Surrogate-model predictions

| crystal | functional | remark | result |
|---|---|---|---|
| Ce (111) on top of HfSiO<sub>4</sub> (101) | ML-predicted r2SCAN+rVV10 | this method failed a lab check: a work of adhesion's change between two substrates | ideal work of separation (W<sub>sep</sub>) 2.1 J/m² |
| CdCN<sub>2</sub> (01-12) on a CsCuO (010) substrate | ML-predicted r2SCAN+rVV10 | - | separation work 0.4 J/m² |